Machine-learning estimates, not calculations

formula  space group  system  method  remark  result
monoclinic HfO2  P21/c  B on Hf's site next to Ba on Hf's site  ML-hybrid DFT (HSE06)  shallow levels aren't counted  E(-/3-) - E$_{VBM}$ 2.29 eV
4H-silicon carbide  -  pair made of a Si vacancy and Sn replacing C  ML-predicted hybrid DFT (HSE06)  shallow levels aren't counted  E(0/-) - E$_{VBM}$ 1.61 eV
quartz (silica)  P3$_2$21, trigonal  pair made of Sn replacing Si and Fe replacing Si  surrogate hybrid DFT (HSE06)  shallow levels aren't counted  E(-/2-) - E$_{VBM}$ 7 eV